crystal, symmetry, system, theory, remark, charge-state transition level (+1/0) referenced to the VBM [eV]
tetragonal ZnGa2Te4, "I-4, #82", Rh_Zn defect, ML-HSE06 hybrid DFT, further charges may be stable, 0.23
trigonal CaZn2As2, "P-3m1, #164", Al_Zn defect, ML-HSE06 hybrid DFT, further charges may be stable, 1.29
orthorhombic MgCl2, "Pbcn, #60", Cl_i defect, ML-HSE06 hybrid DFT, further charges may be stable, 2.27
RbZn2(HPO4)(PO4), P-1, B on O's site, ML-r²SCAN with HSE06 band edges, further charges may be stable, 3.15